Output of a DFT surrogate for materials that may not exist (not simulated directly):

ClNaO4 (Cmcm), (001) surface plane, from the bulk band edges by ML-r2SCAN+U => valence band maximum below the vacuum level 8.10 eV
LaMg2N4V (Pmn2_1), (201) surface plane, from the bulk band edges by ML-r2SCAN meta-GGA => valence band maximum below the vacuum level 3.72 eV
CrF6In3 (Fm-3m), (331) surface plane, from the bulk band edges by ML-HSE06 hybrid DFT => valence band maximum below the vacuum level 5.34 eV
AgGaO7P2 (P1), (100) surface plane, from the bulk band edges by ML-r2SCAN+U => valence band maximum below the vacuum level 7.42 eV
AuF6Nb (R-3), (0001) surface plane, from the bulk band edges by ML-HSE06 hybrid DFT => valence band maximum below the vacuum level 7.66 eV
NaAlP2O7 (P21/c), (001) surface, from the bulk band edges by ML-r2SCAN+rVV10 => valence band maximum below the vacuum level 8.39 eV
Be4Sb2Te3 (P-4m2), (112) surface plane, from the bulk band edges by ML-HSE06 hybrid DFT => valence band maximum below the vacuum level 5.17 eV
AgCl3Cs2 (Pnma), (110) surface plane, from the bulk band edges by ML-r2SCAN+rVV10 => valence band maximum below the vacuum level 5.24 eV
MgTaO4 (P-1), (001) surface, from the bulk band edges by ML-r2SCAN meta-GGA => valence band maximum below the vacuum level 7.54 eV
As4O14Rh2Sr (P1), (101) surface plane, from the bulk band edges by ML-HSE06 hybrid DFT => valence band maximum below the vacuum level 7.39 eV
GeMnRb3S7 (P6_3), (11-20) surface plane, from the bulk band edges by ML-HSE06 hybrid DFT => valence band maximum below the vacuum level 4.59 eV
AuH4Rb2 (P4_2/mnm), (101) surface plane, from the bulk band edges by ML-r2SCAN meta-GGA => valence band maximum below the vacuum level 3.94 eV